Estimated by a model fitted to DFT

Crystal, Symmetry, Case, Functional, Result
zinc-blende CdTe, -, "vanadium interstitial migration, +1 charge state", surrogate HSE, migration barrier 0.77 eV
TiN, Fm-3m, "substitutional Ba on the N sublattice diffusing with a N vacancy, rock-salt", ML-r2SCAN, migration barrier 3.97 eV
zinc-blende ZnTe, -, Mn_int(+1), estimated r2SCAN, long-range migration barrier 0.62 eV
zinc-blende ZnSe, -, Cr atom at an interstitial site carrying total charge +3, estimated r2SCAN, migration barrier 1.19 eV
ZrO2, P21/c, "Al_Zr with a neighbouring V_Zr, q = -5, monoclinic", ML-estimated r2SCAN, migration barrier 2.22 eV
4H-SiC, -, "Fe interstitial, q = +3", ML-predicted r2SCAN, energy barrier for diffusion (excluding formation) 2.73 eV
ZrSiO4, I41/amd, "+1 state of Sb atom at an interstitial site, zircon-type", estimated r2SCAN, long-range migration barrier 0.55 eV
wurtzite ZnO, -, Cr_i^+1, ML-HSE06, kinetic barrier to long-range diffusion 0.64 eV
zinc-blende InP, -, mobile interstitial Al in charge state +1, ML-predicted r2SCAN, hopping barrier for long-range diffusion 1.13 eV
GaN, P63mc, "migration of interstitial Co, wurtzite, charge 0", ML-estimated r2SCAN, energy barrier for diffusion (excluding formation) 0.71 eV
"SiGe, ordered as zinc blende (the real alloy is random)", -, Ni_int carrying total charge 0, estimated r2SCAN, migration energy 0.46 eV
TaN, P-6m2, "substitutional Sc on the N sublattice diffusing with a N vacancy, WC-type", ML-estimated r2SCAN, migration barrier 4.86 eV
ZrN, -, "Si substituting N and migrating via a N vacancy, rock-salt", ML-estimated r2SCAN, long-range migration barrier 4.13 eV
Cu2O, Pn-3m, "Ru migration by the interstitial mechanism, cuprite, charge +4", ML-HSE06, migration barrier 1.26 eV
zinc-blende AlAs, -, +1 state of substitutional N on the As sublattice diffusing with a As vacancy, ML-estimated r2SCAN, long-range migration barrier 2.68 eV
monoclinic HfO2, -, Cu_i(0), surrogate r2SCAN, migration barrier 1.92 eV